Rough figures, taken from calculations and perturbed at random

crystal & case & functional & remark & result \\
\hline
low quartz (SiO2) & substitutional Sn on the Si sublattice beside Mg in place of one Si atom & approximate HSE06 & the host may rearrange around Mg_Si–Sn_Si(0) & CBM-referenced depth of ε(0/-1) 4.38 eV \\
wurtzite AlN & S interstitial, q = 0 & approximate r2SCAN & - & migration energy (in all three dimensions) 1.68 eV \\